# Neural-network predictions for real and hypothetical materials

Compound  Space group  Theory  Interband part of Im ε(ω) at a photon energy of 1 eV
Al5Au3F2Hf2Sc3  I4/mmm  ML-r2SCAN  28.3
In2PtZr6  P-62m  ML-r2SCAN  22.7
Ca2Ga2Pd7  C2/m  ML-r2SCAN  28.7
ErCuSn  P-62m  ML-r2SCAN  23.9